Compound  Space group  Theory  Modulus of rigidity (G) [GPa]
rhombohedral Zr$_2$Y$_2$C$_3$  R$\bar{3}$m  ML-DFT-r2SCAN  57
orthorhombic Ca$_4$Li$_2$GeTe$_3$  Pmmn  ML-DFT-r2SCAN  26.2